crystal & symmetry & functional & result \\
\hline
Fm-3m ScN(100) on I41/amd ThSiO4(110) & - & ML-r2SCAN+rVV10 & interface dipole -0.66 eV \\
Cr3Al7O13Cl & F-43c & ML-r2SCAN+U & mean phonon frequency 445 cm-1 \\